Surrogate-model predictions

[ML-estimated HSE06] 3C-SiC, nearest-neighbour configuration of the Au_Si substitutional defect and B on the Si sublattice (remark: shallow levels aren't counted): location of ε(-1/-2) above the valence band edge = 1.33 eV
[estimated HSE06] HfO2 (Pca21), extra, interstitial Fe atom beside a Sc_Hf substitution (remark: shallow levels aren't counted): transition level above valence band (+1/0) = 2.91 eV
[surrogate HSE06] wurtzite GaN (P63mc), Na interstitial and Si occupying one Ga site side by side: binding energy for E_F pinned at mid-gap = -0.49 eV